Surrogate-model predictions

| crystal | symmetry | case | functional | binding energy E$_b$ for (Cl$_{\mathrm{O}}$–Si$_{\mathrm{Y}}$)$^{4+}$ from Cl$_{\mathrm{O}}^{2+}$ + Si$_{\mathrm{Y}}^{2+}$ (isolated defects minus complex) [eV] |
|---|---|---|---|---|
| cubic Y2O3 | Ia-3 | Cl on O's site next to Si on Y's site | surrogate HSE | 0.62 |